## In$_{0.25}$Ga$_{0.75}$Sb/indium arsenide heterojunction grown on In$_{0.125}$Al$_{0.875}$Sb(001)
ML-HSE06 + SOC results
remark: this method failed a lab check
valence-band offset (first layer minus the second layer): 0.50 eV

## Nb$_{2}$Sb (Pnnm, No. 58)
ML-r2SCAN meta-GGA results
estimated band-gap energy: 0.00 eV

## iridium(001) bonded to barium sulfate (100) (baryte type)
ML-r2SCAN+rVV10 with HSE06 band edges results
φ$_{Bn}$: 3.97 eV

## Ga$_{6}$MgZr (P4/mmm, No. 123)
ML-r2SCAN meta-GGA results
plasma energy ħω_p: 6.13 eV